Properties predicted by machine learning for real and hypothetical materials:

formula	theory	remark	energy of formation (E_form) [eV per atom]
glassy silicon lanthanum scandium yttrium oxynitride (La/(Si+La+Sc+Y) = 0.32, Sc/(Si+La+Sc+Y) = 0.18, Y/(Si+La+Sc+Y) = 0.09, N/(N+O) = 0.3)	ML-r²SCAN	a learned potential made the glass	-2.81